Output of a DFT surrogate (not simulated directly).

[ML-r2SCAN+rVV10 with HSE06 band edges] Ba2MgSn2Au4Se9 in P6_3/mmc, point defect Vac(Au) (remark: further charges may be stable): (0/-1) level relative to the valence band maximum = 0.13 eV